These calculated values have been blurred a little, so none is exact.

With approximate r2SCAN, the energy on the Ge site in the first atomic layer of Si$_{0.5}$Ge$_{0.5}$ relative to the main interface site for Si$_{0.5}$Ge$_{0.5}$ on Ge(001) with a substitutional Al impurity (Ge or Si site) at the interface (1.55×10¹⁴ per cm²) (remark: the alloy is an ordered stand-in) is 0.11 eV.
If approximate HSE06 is used for the complex formed by interstitial H and B substituting for Si in disilicon dinitride oxide (Cmc2$_1$) (remark: B_Si–H_i(-2) is lower with its parts further apart), the resulting binding energy of the complex (B$_{Si}$ (q = -1) + H$_{i}$ (q = -1) -> (B$_{Si}$–H$_{i}$) (q = -2), positive if bound) is -0.8 eV.
Density functional theory with approximate r2SCAN puts the ΔE$_m$ for 3D migration for Pd migration by the interstitial mechanism in Cu2O (Pn-3m, cuprite, charge 0) at 0.32 eV.
Note that the approximate r2SCAN dopant energy at the interface relative to that in bulk Si$_{0.5}$Ge$_{0.5}$ for boron occupying Ge or Si lattice sites at the interface of Si$_{0.5}$Ge$_{0.5}$ on (110)-oriented silicon (0.6×10¹⁴ per cm²) (remark: the alloy is an ordered stand-in) is about 0.02 eV.
Using approximate dielectric-dependent hybrid + SOC, we find that the conduction band step from β-Al$_{0.75}$Ga$_{1.25}$O$_3$ to β-Al$_{0.5}$Ga$_{1.5}$O$_3$ for the β-(Al$_x$Ga$_{1-x}$)$_2$O$_3$ (x = 0.375)/β-(Al$_x$Ga$_{1-x}$)$_2$O$_3$ (x = 0.25) heterojunction on a (010) β-Ga$_2$O$_3$ substrate is about -0.16 eV.
Going by approximate HSE06 + SOC, the change in electron Schottky barrier height for Ga substituting for Si in atomic layer 2 of the interface between amorphous Ti$_{0.50}$Si$_{0.50}$ and Si (site 3, coordinated by 2 Ti and 4 Si, sample 14) should be about 0.09 eV.
